Estimated by a model fitted to DFT

ML-r²SCAN+rVV10 gives I-42d ZnSnSb2(110) on Fm-3m KCl(100) a W_sep of 0.23 J/m2.
ML-r²SCAN+rVV10 predicts that F-43m CdSe(110) on Fm-3m LiCl(100) has a W_sep of 0.21 J/m2.
ML-r²SCAN+rVV10 gives Pm-3m ScRh3(110) on I-42d CuAlSe2(110) (remark: this method failed a lab check: work of separation) a W_sep of 2.43 J/m2.
ML-r²SCAN+rVV10 predicts that a film of Hf (0001) on Ta₂Si (112) has a W_sep of 4.28 J/m2.
ML-r²SCAN+rVV10 gives a film of LaGa₂ (0001) on La₂Pd₂O₅ (110) (remark: this method failed a lab check: work of separation) a W_sep of 3.4 J/m2.
ML-r²SCAN+rVV10 predicts that the interface between Ga (010) and V₂C (110) (remark: this method has passed no lab check, and failed one on pairs that react) has a W_sep of 3.29 J/m2.
ML-r²SCAN+rVV10 predicts that a film of Pt₃Ge₂ (101) on TlF₃ (101) (remark: this method failed a lab check: work of separation) has a W_sep of 1.77 J/m2.
ML-r²SCAN+rVV10 gives R-3m LiPb(10-11) on Fd-3m MgAl2O4(100) (remark: this method failed a lab check: work of separation) a W_sep of 1.76 J/m2.